# Properties predicted by machine learning (not first-principles results)

Q: What does ML-r2SCAN give for indium in silver at 550 K?
A: The free energy change per solute atom on segregation from the bulk to grain boundaries is -0.1 eV.

Q: What does ML-r2SCAN and HSE06 give for orthorhombic CaZn₃S₄ in Pmn2₁?
A: The static k value is 8.

Task: estimate the ML-r2SCAN result for rhombohedral Ti₂MnRe₄C₅ in R-3m.
Answer: bulk modulus 313 GPa

Q: What does ML-r2SCAN give for Ca8Mg2Cu in C2/m?
A: The free-carrier plasma frequency is 3.0 eV.

Q: What does ML-r2SCAN give for monoclinic Na₉Mo₃PSO₁₅ in C2?
A: The static k value is 9.

Task: estimate the ML-HSE06 + spin-orbit coupling result for the junction between In₀.₃₁₂₅Ga₀.₆₈₇₅As₀.₂₅Sb₀.₇₅ and Al₀.₁₂₅Ga₀.₈₇₅As (substrate: InAs(110)) (remark: this method failed a lab check).
Answer: band offset CBM(second layer) − CBM(first layer) -0.5 eV

Task: estimate the ML-r2SCAN result for rhombohedral Hf₅B₈C in R-3m.
Answer: predicted electronic band gap 0.0 eV

Q: What does ML-r2SCAN give for the a-SiO₂/a-HfO₂ heterostructure with a ternary oxide interlayer of 50 cation% Nb and 50 cation% Ge (remark: a learned potential made the glass; this method failed a lab check; the HfO2 is largely crystalline)?
A: The threshold voltage shift is -0.15 V.

Q: What does ML-r2SCAN, quasi-harmonic to first order give for orthorhombic MgZnGa₄ in Pmmm?
A: The r²SCAN orientation-averaged coefficient of linear thermal expansion at room temperature is 25 ×10⁻⁶ K⁻¹.

Q: What does ML-r2SCAN+rVV10 with HSE06 band edges give for F on Se's site in Mg2P2Se6 in R-3 (remark: further charges may be stable)?
A: The charge-state transition level (+/0) referenced to the VBM is 0.6 eV.

Q: What does ML-r2SCAN give for trigonal Al₈V₂Zn₂Ag in P-31m?
A: The predicted electronic band gap is 0.0 eV.

Q: What does ML-r2SCAN+rVV10 give for amorphous Si₀.₈₇B₀.₁₃O₀.₈₆₉N₀.₇₁₁ (remark: a learned potential made the glass)?
A: The density is 2.6 g/cm^3.

Q: What does ML-r2SCAN give for a dilute Sc solute in hexagonal V in P6₃/mmc?
A: The heat of solution ΔH_sol from the pure element is 1.2 eV.

Task: estimate the ML-HSE06 result for triclinic TlZn₂InTe₄ (-112) in P1 (from the bulk band edges).
Answer: ionization energy 5.4 eV

Task: estimate the ML-r2SCAN+rVV10 result for triclinic Sc(NH₃)Br₃ in P-1.
Answer: average electron effective mass 7 m_0

Q: What does an ML model of the study of adsorption in HSE06 (starting from r2SCAN's structures) give for tetragonal MgPd₁₄Al (102) in P4/mmm?
A: The CO adsorption energy (HSE06) is -2.0 eV.

Q: What does ML-r2SCAN+rVV10 give for the (110) surface of Hg2CdTe2Se in Cmc21?
A: The surface energy is 0.3 J m-2.

Q: What does ML-r2SCAN and r2SCAN+rVV10 give for triclinic HfPbF₈ in P1?
A: The static k value is 9.

Q: What does ML-r2SCAN+rVV10 give for CuAu(101) bonded to C-terminated WC(0001) (remark: this method failed a lab check)?
A: The W_sep is 3.3 J m-2.

Q: What does ML-r2SCAN give for a dilute Si solute in cubic Bi in Pm-3n?
A: The heat of solution ΔH_sol from the pure element is 1.1 eV.

Task: estimate the ML-r2SCAN+rVV10 with HSE06 band edges result for Ia-3d Y₃Al₅O₁₂(100)/P4/nmm SnO(001).
Answer: band offset VBM(film) − VBM(substrate) -4.0 eV

Q: What does ML-r2SCAN give for rhombohedral Sc₇Cu₉AgRh₂ in R-3m?
A: The rigidity modulus is 40 GPa.

Q: What does ML-r2SCAN with HSE06 band edges give for RhAs on diamond(111) (remark: this method failed a lab check)?
A: The electron injection barrier is 4.2 eV.

Q: What does ML-r2SCAN with HSE06 band edges give for Mg incorporated on the Y sublattice in CaFe2O4-type SrY₂O₄ (remark: further charges may be stable)?
A: The charge-state transition level (+/0) referenced to the VBM is 0.8 eV.

Task: estimate the ML-r2SCAN result for a neutral missing O atom in trigonal ZnAl₃O₅ in P3 (oxygen chemical potential at its upper limit).
Answer: energy of formation 5.8 eV

Task: estimate the ML-HSE06 with spin-orbit coupling result for trigonal KLiGeF₆ in P312.
Answer: predicted electronic band gap 9.1 eV

Q: What does ML-r2SCAN give for the (100) surface of BiNb2O7 in Cc (from the bulk band edges)?
A: The ionization energy is 6.7 eV.

Q: What does ML-r2SCAN+rVV10, averaged at 300 K give for trigonal NiAlTcO₆ in P312?
A: The mean hole effective mass mh* is 3.0 m_0.

Q: What does ML-r2SCAN, quasi-harmonic to first order give for cubic Ga₄Ni₃Ge₄Rh in F-43m?
A: The r²SCAN orientation-averaged coefficient of linear thermal expansion at room temperature is 14 ×10⁻⁶ K⁻¹.

Task: estimate the ML-r2SCAN result for Ta₇₀In₃₀ glass (remark: a learned potential made the glass).
Answer: formation energy per atom 0.3 eV/atom

Q: What does ML-r2SCAN with HSE06's shift give for amorphous ZrO₁.₈₅₄N₀.₀₉₈ (remark: a learned potential made the glass; this method failed a lab check)?
A: The predicted optical band gap (Tauc) is 4.3 eV.

Task: estimate the ML-r2SCAN result for Fe₄₈Nb₃₅B₁₇ glass (remark: a learned potential made the glass).
Answer: formation energy per atom 0.0 eV/atom